Estimated by a model fitted to DFT

surrogate HSE06 run on Si2N2O [Cmc21], interstitially diffusing Cu, q = -1, orthorhombic finished: kinetic barrier to long-range diffusion = 0.44 eV
surrogate HSE06 run on monoclinic ZrO2, Ba_Zr substitution next to an extra, interstitial F atom finished: pair binding energy at total charge -3 = 0.47 eV